Values estimated by a neural network for materials that may not exist.

ML-r²SCAN predicts that KCa12Si4O18(SO4)2F [R-3m] has a total (electronic + ionic) dielectric constant of 9.5.
ML-r²SCAN predicts that ordered Ba0.125Ca0.875WO4 [P-4, #81] has a total (electronic + ionic) dielectric constant of 11.9.